Q: What does ML-r2SCAN+rVV10 with HSE06 band edges give for CuGaS2(110) covered by SnF4(001)?
A: The valence offset (film less substrate) is -4.91 eV.

Task: estimate the ML-r2SCAN+rVV10 with HSE06 band edges result for P63/mmc WSe2(0001) on Pn-3m SiC2N4(111).
Answer: valence offset (film less substrate) 1.05 eV

Task: estimate the ML-r2SCAN+rVV10 with HSE06 band edges result for R-3 CaPdF6(01-12) on P21/c TaON(100).
Answer: valence offset (film less substrate) -2.57 eV

Q: What does ML-r2SCAN+rVV10 with HSE06 band edges give for Ga3PO7(11-20) covered by trigonal GeO2(10-11)?
A: The valence offset (film less substrate) is -0.67 eV.

Q: What does ML-r2SCAN+rVV10 with HSE06 band edges give for ZnAl2Se4(100) covered by CuCl(100)?
A: The valence offset (film less substrate) is 1.21 eV.

Task: estimate the ML-r2SCAN+rVV10 with HSE06 band edges result for BaSe(100) covered by Ba2BiSbO6(10-11), fit 2.
Answer: valence offset (film less substrate) -0.21 eV

Q: What does ML-r2SCAN+rVV10 with HSE06 band edges give for BaSnO3(100) covered by LiZnP(110)?
A: The valence offset (film less substrate) is 2.79 eV.

Task: estimate the ML-r2SCAN+rVV10 with HSE06 band edges result for RbErS2(10-14) covered by AlP(110) (remark: 4f levels left out).
Answer: valence offset (film less substrate) 0.60 eV

Task: estimate the ML-r2SCAN+rVV10 with HSE06 band edges result for RbErTe2(10-14) (R-3m) covered by KMgF3(100) (remark: 4f levels left out).
Answer: valence offset (film less substrate) -5.81 eV

Task: estimate the ML-r2SCAN+rVV10 with HSE06 band edges result for BaSrTi2O6(100) [perovskite (110)] covered by MgAl2Se4(0001).
Answer: valence offset (film less substrate) 1.75 eV

Q: What does ML-r2SCAN+rVV10 with HSE06 band edges give for MgAl2C2(0001) covered by Li3PO4(100), fit 2?
A: The valence offset (film less substrate) is -4.64 eV.

Task: estimate the ML-r2SCAN+rVV10 with HSE06 band edges result for MoSe2(0001) covered by PdSe(100).
Answer: valence offset (film less substrate) -0.15 eV